monolayer h-BN on ZrN(100) by ML-r2SCAN+rVV10 => energy per unit area to separate the interface into unrelaxed slabs 0.5 J/m2
ScAg on SiGe(110) by ML-r2SCAN with HSE06 band edges (remark: this method failed a lab check) => electron barrier height 0.5 eV
Mn2GaPbO7 in P4mm by ML-DFT (r2SCAN) => ΔH_f -1.8 eV per atom
P4mm BaTiO3(110) on P-4m2 Si3Ge(112) [diamond structure (110)] by ML-r2SCAN+rVV10 (remark: this method failed a lab check) => work of separation (WoS) 1.8 J/m2
KTl8YSe6 in I4/m by ML-hybrid DFT (HSE06) => predicted electronic band gap 0.9 eV
RaZn2F6 in P-31m by ML-DFT (r2SCAN) => electron effective mass 0.5 m₀
monolayer HfS2 supported on Au (110) by ML-r2SCAN+rVV10 with HSE06 band edges (remark: this method failed a lab check) => electron barrier height 0.3 eV
MnAuSe2 in Ibam by ML-r2SCAN+rVV10 => predicted electronic band gap 0.0 eV
rhombohedral AgInO2 (01-12) on a trigonal Te (10-10) substrate by ML-r2SCAN+rVV10 with HSE06 band edges => valence band offset E_v(AgInO2) − E_v(Te) -1.3 eV
glassy Sr0.38Si0.31B0.21Mg0.1O0.722N0.462 by ML-r2SCAN with HSE06's shift (remark: a learned potential made the glass; this method failed a lab check) => predicted Tauc-plot optical bandgap 4.4 eV
Ba2SrWO6 in C2/m, Y incorporated on the Ba sublattice by ML-hybrid DFT (HSE06) (remark: further charges may be stable) => transition level ε(0/+) measured from the VBM 3.9 eV
SrCaAs4F24 in I-42d by ML-hybrid DFT (HSE06) => predicted electronic band gap 8.2 eV
β-AlGa0.5In0.5O3/β-Ga0.5Al1.5O3 heterostructure grown on β-Al0.5Ga1.5O3(010) by an ML model of a dielectric-dependent hybrid+SOC (remark: this method failed a lab check) => valence band offset E_v(β-AlIn0.5Ga0.5O3) − E_v(β-Al1.5Ga0.5O3) 0.1 eV
NbV2WMo5 in Cmc21 by ML-DFT (r2SCAN) => compression modulus 252 GPa
NbNi2C2 in P-3m1 by ML-DFT (r2SCAN) => resistivity ρ at 300 K 34 μΩ cm
In0.1875Al0.125Ga0.6875As0.5P0.5/Mg0.875Hg0.125S heterostructure grown on GaAs(110) by ML-HSE06+SOC (remark: this method failed a lab check) => valence band offset E_v(In0.1875Al0.125Ga0.6875As0.5P0.5) − E_v(Hg0.125Mg0.875S) 1.9 eV